Task: estimate the ML-DFT-r2SCAN result for V4AgAlC2 (P-6m2).
Answer: characteristic Debye temperature Θ 593 K

Q: What does ML-DFT-r2SCAN give for Sr2AgIn3 (Cm)?
A: The characteristic Debye temperature Θ is 213 K.

Q: What does ML-DFT-r2SCAN give for ZnPtAu2 (P4/mmm)?
A: The characteristic Debye temperature Θ is 237 K.

Q: What does ML-DFT-r2SCAN give for YTi3Bi4 (Fmmm)?
A: The characteristic Debye temperature Θ is 256 K.

Q: What does ML-DFT-r2SCAN give for V6Ga2N (I4/mmm)?
A: The characteristic Debye temperature Θ is 486 K.

Q: What does ML-r2SCAN+rVV10 give for Y6RhBi2 (P-62m)?
A: The characteristic Debye temperature Θ is 240 K.

Q: What does ML-DFT-r2SCAN give for ScTiNi4Al2 (P4/mmm)?
A: The characteristic Debye temperature Θ is 483 K.

Q: What does ML-DFT-r2SCAN give for La4CoCu2 (C2/m)?
A: The characteristic Debye temperature Θ is 141 K.

Task: estimate the ML-DFT-r2SCAN result for GaIr3Si2 (P4/mmm).
Answer: characteristic Debye temperature Θ 341 K

Task: estimate the ML-DFT-r2SCAN result for TiMn3Cr2Bi2 (P-3m1).
Answer: characteristic Debye temperature Θ 218 K

Task: estimate the ML-DFT-r2SCAN result for MgZn4InCu3Ir (R3m).
Answer: characteristic Debye temperature Θ 289 K

Q: What does ML-DFT-r2SCAN give for CaMgCl4 (P2/m)?
A: The characteristic Debye temperature Θ is 265 K.

Q: What does ML-DFT-r2SCAN give for SrPd3CuB (P6/mmm)?
A: The characteristic Debye temperature Θ is 332 K.

Task: estimate the ML-DFT-r2SCAN result for Y4InGe3 (Pmm2).
Answer: characteristic Debye temperature Θ 339 K

Q: What does ML-DFT-r2SCAN give for Sr2NiZnC (P1)?
A: The characteristic Debye temperature Θ is 254 K.

Task: estimate the ML-DFT-r2SCAN result for Mn3Nb4Cl12 (Im-3).
Answer: characteristic Debye temperature Θ 248 K

Q: What does ML-DFT-r2SCAN give for YAu3 (Pmmn)?
A: The characteristic Debye temperature Θ is 178 K.

Task: estimate the ML-DFT-r2SCAN result for HfTiIrZn (F-43m).
Answer: characteristic Debye temperature Θ 233 K

Q: What does ML-r2SCAN+U give for Sr4HfMn3TlF19 (Pm)?
A: The characteristic Debye temperature Θ is 318 K.

Q: What does ML-DFT-r2SCAN give for In2Hf5O3 (R-3m)?
A: The characteristic Debye temperature Θ is 342 K.

Task: estimate the ML-DFT-r2SCAN result for Sc2Mn4InGa (P-3m1).
Answer: characteristic Debye temperature Θ 370 K

Q: What does ML-DFT-r2SCAN give for CaTa5SiGe (Immm)?
A: The characteristic Debye temperature Θ is 302 K.

Task: estimate the ML-DFT-r2SCAN result for Mn3Ga3Cu3Hg6Pt7 (P1).
Answer: characteristic Debye temperature Θ 183 K

Q: What does ML-r2SCAN+rVV10 give for CsBa10Li2Si3Sb4 (P-1)?
A: The characteristic Debye temperature Θ is 175 K.

Q: What does ML-DFT-r2SCAN give for Zr2Ti3H6Br4 (I4/mmm)?
A: The characteristic Debye temperature Θ is 280 K.

Task: estimate the ML-DFT-r2SCAN result for Mg6Ti6Si2C3 (P-3m1).
Answer: characteristic Debye temperature Θ 573 K

Q: What does ML-DFT-r2SCAN give for WTiSi (Pnma)?
A: The characteristic Debye temperature Θ is 474 K.

Task: estimate the ML-DFT-r2SCAN result for Y2FeRh3 (P6_3/mmc).
Answer: characteristic Debye temperature Θ 305 K

Task: estimate the ML-r2SCAN+U result for NiCo(PO4)2 (P2_1/m).
Answer: characteristic Debye temperature Θ 557 K

Q: What does ML-DFT-r2SCAN give for YHfV4CrIr2 (P4/mmm)?
A: The characteristic Debye temperature Θ is 356 K.

Q: What does ML-DFT-r2SCAN give for BaGaSn (P6_3/mmc)?
A: The characteristic Debye temperature Θ is 235 K.

Q: What does ML-DFT-r2SCAN give for MgBiWO6 (P312)?
A: The characteristic Debye temperature Θ is 438 K.